These calculated values have been blurred a little, so none is exact

When a P–P defect pair (P_{Si}–P_{Si}) in 4H-silicon carbide is calculated with approximate hybrid DFT (HSE06), the association energy (isolated defects minus complex) for P_{Si}• + P_{Si}• + e⁻ -> (P_{Si}-P_{Si})• is -0.14 eV.

When a Mg–Mg defect pair (Mg_{Al}–Mg_{Al}) in theta-alumina is calculated with approximate hybrid DFT (HSE06), the association energy (isolated defects minus complex) for Mg_{Al}× + Mg_{Al}× -> (Mg_{Al}-Mg_{Al})× is 0.11 eV.

When a La–Hf defect pair (La_{Zr}–Hf_{Zr}) in monoclinic zirconia in P2_1/c is calculated with approximate hybrid DFT (HSE06), the association energy (isolated defects minus complex) for Hf_{Zr}× + La_{Zr}× -> (Hf_{Zr}-La_{Zr})× is -0.03 eV.

We ran approximate hybrid DFT (HSE06) on a S–Mg defect pair (S_{C}–Mg_{C}) in diamond (carbon) and found that its association energy (isolated defects minus complex) for Mg_{C}′ + S_{C}•• -> (Mg_{C}-S_{C})• is 4.27 eV.

When Al on Hf's site next to Sc on Hf's site in monoclinic HfO2 in P21/c is calculated with approximate hybrid DFT (HSE06), the association energy (isolated defects minus complex) for Al_{Hf}′ + Sc_{Hf}′ -> (Al_{Hf}-Sc_{Hf})′′ is -0.09 eV.

We ran approximate hybrid DFT (HSE06) on a Si–C defect pair (Si_{Ga}–C_{As}) in CuAu-type InGaAs2 (long-range-ordered alloy) (remark: C_As–Si_Ga(0) can rearrange into a lower defect) and found that its association energy (isolated defects minus complex) for Fermi level in the middle of the gap is 0.56 eV.

When Ge on Y's site next to interstitial O in cubic Y2O3 in Ia-3 is calculated with approximate hybrid DFT (HSE06) (remark: the host may rearrange around Ge_Y–O_i(+3)), the association energy (isolated defects minus complex) for Ge_{Y}• + O_{i}•• -> (Ge_{Y}-O_{i})••• is 0.54 eV.

We ran approximate hybrid DFT (HSE06) on a N–As defect pair (N_{i}–As_{N}) in hexagonal gallium nitride and found that its association energy (isolated defects minus complex) for Fermi level in the middle of the gap is -0.73 eV.